Source of all values: a machine-learned model estimating the named method's output, not calculations or measurements. Some random noise has been added.

Property: interfacial segregation energy (energy at the preferred interface site, taking the semiconductor interior as zero); system: Sn occupying one Si site at the interface of Ni3Sb on Si(001) (remark: an idealized interface); surrogate r2SCAN value: -0.6 eV.
The relaxed work of separation for Cu(111) in contact with rhombohedral trifluoride-type AlF3(01-12) across an interface containing Cl at 0.69 monolayer coverage (remark: not checked against measurements), according to surrogate r2SCAN, is about 0.2 J/m2.
The surrogate HSE06 number for the pairwise binding energy of a single Si atom replacing Zn and one Nb atom in an interstitial position side by side in ZnO (remark: all defects neutral) is about -0.82 eV.
Checked the surrogate r2SCAN segregation energy per atom (most stable interface position minus a position inside the semiconductor) for interstitial H placed at the Pd3B-on-Si(001) interface (remark: an idealized interface) and got -1.1 eV.
Based on surrogate r2SCAN, the segregation energy per atom (most stable interface position minus a position inside the semiconductor) for ErZn12 on SiGe(110) with an extra Ru atom between lattice sites at the interface (remark: an idealized interface) is estimated at -2.4 eV.
For a complex of Ag substituting for Si and Ta on the Si sublattice at nearest-neighbour separation in SiGe, ordered as zinc blende (the real alloy is random), surrogate HSE06 gives the pair stabilization energy (energy saved by combining two neutral defects into a neutral complex) as 1.0 eV.
For a substitutional Ca atom as a nearest neighbour of Cd occupying one Si site in Si, we find the surrogate HSE06 complex binding energy (sum of the two neutral formation energies minus that of the neutral pair) to be about 1.7 eV.
Surrogate r2SCAN puts the interface segregation energy (referenced to the dopant inside the semiconductor, negative if the best interface site attracts it) for the Sc interstitial at an interface site in the Ca5Ge3/SiGe(001) stack (remark: an idealized interface) at about -1.3 eV.
If you need the relaxed separation work (lower of the values for leaving the impurity on the film or on the substrate) for the Fe(110)/B-ended aluminium diboride-type TiB2(0001) stack with Cl at 9.5 atoms per nm² between the layers (remark: not checked against measurements), surrogate r2SCAN gives about 0.4 J/m².
When the 1NN complex of Si at a site normally held by Mo with Sb on the Te sublattice in monolayer MoTe2 is treated with surrogate HSE06, the neutral-state binding energy is 0.72 eV.
Q: What is the surrogate HSE06 interstitial trapping energy for the complex formed when an extra Nb atom between lattice sites joins a vacancy decorated with two B on adjacent substitutional sites in silicon (remark: all defects neutral)? A: 3.96 eV.
